Estimates from a network trained on simulations for known or invented materials

Sr3La3Ta2NbFe3O18 [P-1]
functional: ML-r2SCAN meta-GGA
mean electron effective mass: 2.53 electron masses

Mn2SiSe4 [Pnma]
functional: ML-HSE06 with spin-orbit coupling where it matters, over all directions
mean electron effective mass: 0.70 electron masses